Surrogate-model predictions

surrogate r2SCAN+rVV10 run on monoclinic LaNbO4 (010)/sulvanite-type Cu3VSe4 (110) junction finished: W_sep = 0.66 J/m2
surrogate r2SCAN+rVV10 run on cubic Ni3Ge (111)/bcc Li (110) junction finished: W_sep = 2.18 J/m2
surrogate r2SCAN+rVV10 run on Cmcm ScGe(010) on Pnma PtSi(101) finished: W_sep = 2.85 J/m2
surrogate r2SCAN+rVV10 run on Fm-3m TaN(100) on Pm-3m Sc3InN(100) finished: W_sep = 4.17 J/m2